Task: estimate the ML-r2SCAN+rVV10 result for Sr3TeO6 [P21/c].
Answer: modulus of elasticity in shear 55 GPa

Q: What does ML-r2SCAN+rVV10 give for a (1 0 0)-oriented surface of Ag₂SrSiO₄ [I4̄2m]?
A: The VBM depth below vacuum is 5.55 eV.

Q: What does ML-DFT (r2SCAN) give for YCu2F8 [I422]?
A: The B0 is 77 GPa.

Q: What does ML-r2SCAN+rVV10 give for the (100) surface of FrGeH3 [P21/m]?
A: The VBM depth below vacuum is 4.19 eV.

Q: What does ML-r2SCAN with HSE06 band edges give for a vacancy on the Al sublattice in Al₂Si₂Se₇ [C2] (in the growth that favours it most) (remark: further charges may be stable)?
A: The midgap formation energy is 0.88 eV.

Q: What does ML-hybrid DFT (HSE06) give for a (0 1 0)-oriented surface of CsBiP₁₀Pb₂Au₄ [P1̄] (from the bulk band edges)?
A: The VBM depth below vacuum is 4.18 eV.

Task: estimate the ML-r2SCAN+rVV10 result for P-6m2 WN(0001) on Fm-3m MgO(100) (remark: this method failed a lab check).
Answer: work of separation 1.40 J/m2

Task: estimate the ML-RPBE result for a (1 1 0)-oriented surface of MgLiPS₄ [I4̄].
Answer: E_ads(H) from RPBE 1.03 eV